Machine-learning estimates, not calculations

crystal & symmetry & case & theory & result \\
\hline
monoclinic HfO2 & P21/c & As_O-Mg_Hf complex & ML-predicted HSE06 & binding energy at E_F = mid-gap 0.73 eV \\
4H-SiC & P63mc & empty C lattice site with interstitial Mn as its nearest neighbour & ML-HSE06 & binding energy for v_C(0) + Mn_i(0) → v_C–Mn_i(0) 3.48 eV \\